Properties predicted by machine learning for known or invented materials (not first-principles results).

Task: estimate the ML-HSE06 with spin–orbit coupling result for AlGaAs (56.25% Al)/AlP, strained to GaAs (001) (remark: this method failed a lab check).
Answer: VBO (first layer − the second layer) 0.61 eV

Task: estimate the ML-HSE06 with spin–orbit coupling result for InGaAs (75% In)/In0.5625Ga0.4375P0.5625Sb0.4375, strained to InAs (001) (remark: this method failed a lab check).
Answer: VBO (first layer − the second layer) -0.16 eV